Machine-learning estimates

Cr2O5 (P212121) / ML-r2SCAN+U / effective mass of a hole (m*h) 7.7 m_0
In6AgBr5 (I4/m) / ML-r2SCAN+rVV10 / effective mass of a hole (m*h) 0.39 m_0
NbCl5 (P-1) / ML-r2SCAN+U+rVV10 / effective mass of a hole (m*h) 6.0 m_0
Co2Mn3O8 (P4_332) / ML-r²SCAN / effective mass of a hole (m*h) 7.3 m_0
Na3Ba3Sb2As (P-62m) / ML-r2SCAN+rVV10 / effective mass of a hole (m*h) 0.45 m_0
Rb2Al2As2O7 (P-3m1) / ML-r²SCAN / effective mass of a hole (m*h) 8.2 m_0
Ta2O5 (C2/c) / ML-r²SCAN / effective mass of a hole (m*h) 3.16 m_0
LaAgSnS3 (P2_1/m) / ML-r2SCAN+rVV10 / effective mass of a hole (m*h) 1.05 m_0
In2TeO4 (P-3m1) / ML-r2SCAN+U / effective mass of a hole (m*h) 2.17 m_0
C7H9N (Fdd2) / ML-r2SCAN, averaged at 300 K, over all directions / mean hole effective mass mh* 6.2 m_0
Zn5Co2O8 (Cm) / ML-r2SCAN+U / effective mass of a hole (m*h) 3.05 m_0
CsCa2Cl5 (Ccc2) / ML-r2SCAN+rVV10 / effective mass of a hole (m*h) 5.6 m_0
Ca10V6O25 (P-3) / ML-r²SCAN / effective mass of a hole (m*h) 17.2 m_0
perovskite NaMgH3 / ML-r2SCAN+rVV10 / effective mass of a hole (m*h) 1.29 m_0
SbH4TaO4F6 (C2/c) / ML-r2SCAN+rVV10 / effective mass of a hole (m*h) 19.2 m_0
Sr8Bi2AsPO2 (I4mm) / ML-r2SCAN+rVV10 / effective mass of a hole (m*h) 0.40 m_0
CsCuHgS2 (Cmme) / ML-r²SCAN / effective mass of a hole (m*h) 1.20 m_0
Ba3Te2O9 (R-3c) / ML-r2SCAN+rVV10 / effective mass of a hole (m*h) 2.89 m_0
CH14CoN11O7 (I41md), carriers: both / ML-HSE06 with spin-orbit coupling where it matters, averaged at 300 K, over all directions / average hole effective mass (HSE06) 8.2 m_0
MnInCe2O6 (P1) / ML-r2SCAN+U / effective mass of a hole (m*h) 14.6 m_0
Rb2NaCrCl6 (Fm-3m) / ML-r2SCAN+U+rVV10 / effective mass of a hole (m*h) 2.77 m_0
K4Pu3NpSc2S17 (R-3m) / ML-r2SCAN+rVV10 / effective mass of a hole (m*h) 2.56 m_0
Ca3Al4O9 (Cmm2) / an ML model of a calculation of effective masses (r2SCAN on HSE06's structure, without spin-orbit coupling) / mean hole effective mass mh* 9.7 m_0
LuRhO3 (Pnma) / ML-r²SCAN / effective mass of a hole (m*h) 2.49 m_0